1. Rb2SrCr2O8 in R-3m: ML-r2SCAN average electron effective mass 4.3 m₀
2. CsBiMo₂O₈ in P3̄: ML-r2SCAN average electron effective mass 2.57 m₀
3. YGa₂Te₂Se₂ in P1̄: ML-r2SCAN+rVV10 average electron effective mass 0.51 m₀
4. C₉H₁₁N₃I₂S in Cc: ML-r2SCAN+rVV10 average electron effective mass 6.1 m₀
5. Na₃SeF in Pm3̄m: ML-r2SCAN average electron effective mass 0.29 m₀
6. La3NdTe6Mo2O24 in P-1: ML-r2SCAN+U average electron effective mass 6.4 m₀
7. NaCuPS₄ in I4/mcm: ML-r2SCAN average electron effective mass 2.11 m₀
8. Zn2Bi2O5 in R3m: ML-HSE06 with spin-orbit coupling where it matters, over all directions average electron effective mass 0.61 m₀
9. Ba2Mg2AsP2 in C2/m: ML-r2SCAN average electron effective mass 0.58 m₀
10. K3Y3CeSe8 in R-3m: ML-r2SCAN+rVV10 average electron effective mass 24.9 m₀
11. Tl₂LiRbF₆ in Fm3̄m: ML-r2SCAN average electron effective mass 1.10 m₀
12. SmWO₃N in P1̄: ML-r2SCAN average electron effective mass 2.29 m₀
13. LaIn₂Bi₂PdF₁₄ in P1̄: ML-r2SCAN average electron effective mass 11.4 m₀
14. Cd₂AuInTe₄ in Pmn2₁: ML-r2SCAN+rVV10 average electron effective mass 0.070 m₀
15. NaAlSiTe₃S in P4mm: ML-HSE06 with spin-orbit coupling where it matters, over all directions average electron effective mass 0.38 m₀
16. ZnAlAsSe in C2/m: ML-r2SCAN+rVV10 average electron effective mass 0.201 m₀
17. FrKGd₂O₄ in P6̄m2: ML-r2SCAN average electron effective mass 0.59 m₀
18. Mg3(ScO3)(OH)2F in Pm: ML-r2SCAN average electron effective mass 1.04 m₀
19. KNa₂AcBr₆ in R3: ML-r2SCAN+rVV10 average electron effective mass 0.41 m₀
20. BaLaCuO2(YO3) in P4bm: ML-r2SCAN average electron effective mass 1.06 m₀
21. Bi2MgTe4 in Fd-3m: ML-r2SCAN+rVV10 average electron effective mass 0.232 m₀
22. Rb₂Np(PO₄)₂ in P3̄: ML-r2SCAN average electron effective mass 14.3 m₀
23. LuY₃O₆ in C2: ML-r2SCAN average electron effective mass 0.55 m₀
24. Ba₃Se₂As₄ in C2/c: ML-r2SCAN+rVV10 average electron effective mass 0.52 m₀
25. Zn₃AlRhO₆ in R3m: ML-r2SCAN average electron effective mass 0.37 m₀
26. Tl3NbS4 in P-3: ML-r2SCAN+rVV10 average electron effective mass 1.54 m₀
27. NaTlB₂Cl₈ in R3̄: ML-r2SCAN+rVV10 average electron effective mass 1.70 m₀
28. AgCu₄(AsO₄)₃ in C2/c: ML-r2SCAN average electron effective mass 12.4 m₀
29. C6H5Br3O3 in P21/c: ML-r2SCAN+rVV10 average electron effective mass 5.2 m₀
30. NaMgZnBeScSe5 in P1: ML-r2SCAN average electron effective mass 1.01 m₀
31. CaSn₂S₅ in P1̄: ML-r2SCAN+rVV10 average electron effective mass 0.40 m₀
32. Cr₄Ba₂O₉ in P3̄c1: ML-r2SCAN+U average electron effective mass 11.2 m₀